Every entry in this file is a machine-learned estimate of what the listed functional would return, not a calculated or measured result. Some random noise has been added.

Within ML-estimated r²SCAN, the bulk-to-interface transfer energy (dopant energy at the best interface site minus that in the semiconductor) for an interstitial scandium atom sitting between the PtIn2 film and the Ge(110) surface (remark: an idealized interface) comes to -2.5 eV.
The interface segregation energy (lowest-energy interface site minus semiconductor bulk site) for nitrogen at an interstitial site placed at the TiSi-on-SiGe(001) interface (remark: an idealized interface), according to ML-estimated r²SCAN, is -2.29 eV.
If you need the attachment energy (one extra neutral interstitial joining a neutral cluster, positive if bound) for one silver atom in an interstitial position attached to a vacancy decorated with three Mg on adjacent substitutional sites in diamond cubic silicon (No. 227), ML-estimated HSE gives about 3.1 eV.
Property: interstitial-to-cluster binding energy; system: the complex formed when an extra platinum atom between lattice sites joins a single Sn4V defect in diamond cubic Si (Fd-3m) (remark: all defects neutral); ML-estimated HSE value: about 1.36 eV.
The ML-estimated HSE value of the E_bind (neutral defects, positive if bound) for an interstitial Zr atom next to a substitutional Y impurity at the Ga site in monoclinic Ga₂O₃ is 0.2 eV.
With the ML-estimated HSE functional, the complex binding energy for neutral defects (positive if bound) for Cd on Si's site next to F on Ge's site in zinc-blende SiGe (F-43m, an ordered alloy) works out to 2.38 eV.
